Neural-network predictions (not first-principles results):

We ran ML-r²SCAN on rhombohedral CaF6Rh (space group No. 166) and found that its electron mass (along c) is 9.2 m_e.

When triclinic Cu21NbV7Zr3 (space group No. 2) is calculated with ML-r²SCAN, the elastic constant (C11) is 249 GPa.

We ran ML-r²SCAN on rhombohedral MgO8P2Ru (space group No. 148) and found that its distance to the next conduction band of its spin is 0.05 eV.

When monoclinic As2Sb14Se14W7Zn3 (space group No. 8) is calculated with ML-r2SCAN+rVV10, the net moment is 0.000 μB per atom.